Machine-learning estimates, not calculations

Crystal	Case	Theory	Energy released by the reaction Ba_Al(+1) + Mg_Al(-1) → Ba_Al–Mg_Al(0) [eV]
α-Al2O3	Ba on Al's site next to Mg on Al's site	surrogate HSE06	0.92